rutile-type TiO2(110)/Co(0001) interface
functional: ML-r2SCAN+rVV10 with HSE06 band edges
electron barrier height: 0.46 eV

cubic CaLaRu (space group F-43m), pair of Ca_La and La_Ca antisite defects, charge: 0
functional: ML-DFT-r2SCAN
site-exchange energy for two neighboring atoms: -0.16 eV

MgWO4(010)/Pt3Sn(111) interface
functional: ML-r2SCAN+rVV10 with HSE06 band edges
electron barrier height: 1.31 eV

Fr3SbSe4 (space group Pnma), (111) surface
functional: ML-r2SCAN+rVV10
surface energy γ: 0.27 J/m²

(0 0 1) tetragonal TiFeSb surface (space group P4_2/mmc)
functional: ML-DFT-r2SCAN
surface energy γ: 1.29 J/m²

GeO2(10-10) [P3_121] on top of ScN(100) [Fm-3m]
functional: ML-r2SCAN+rVV10
remark: this method failed a lab check
work of separation: 2.18 J/m²

monoclinic Mn6CdSn2I6Br12 (space group C2), at 300 kelvin
functional: ML-r2SCAN+U+rVV10
lattice thermal conductivity κ_pure of isotopically pure material: 0.47 W/(m K)

orthorhombic Ca2Zn2F9 (space group Pnma), neutral Ca vacancy, calcium chemical potential at its upper limit
functional: ML-DFT-r2SCAN
E_f: 13.05 eV